Estimates from a network trained on simulations for possibly hypothetical materials:

| formula | symmetry | theory | estimated E_gap with SO coupling [eV] |
|---|---|---|---|
| hexagonal Hf3V2Ge3 | P63/mcm | ML-DFT (r2SCAN) | 0.00 |